Crystal	Space group	System	Functional	Remark	Result
Ga7 Tl1 W24 Zn16	P-4m2	-	ML-r2SCAN	-	plasma frequency 2.59 eV
a-AlInO3 on top of Si	-	-	ML-r2SCAN with hybrid band edges	a learned potential made the glass; this method failed a lab check	electron barrier -0.54 eV
amorphous Ge43Sb10In5Se42	-	-	ML-r2SCAN+rVV10	a learned potential made the glass	density 5.10 g/cm³
β-In0.5Al0.5GaO3/β-Y1.25Al0.75O3 heterojunction, strained to β-Al0.75Ga1.25O3 (−201)	-	-	an ML model of a dielectric-dependent hybrid + spin-orbit coupling	this method failed a lab check	electron barrier from the first layer into the second 2.01 eV
As5 H4 La6 N2	C2/m	-	ML-rev-vdW-DF2	-	predicted band gap 0.00 eV
Co1 Sc4	I4/m	(121) facet	ML-r2SCAN	-	work function 3.49 eV
O7 Sc2 Si2	P21/c	neutral V_Si defect, Si-rich regime	ML-r2SCAN	-	formation energy 13.43 eV
Al11 N1 O15	P1	C_N defect	ML-HSE06	further charges may be stable	transition level above valence band (+1/0) 1.61 eV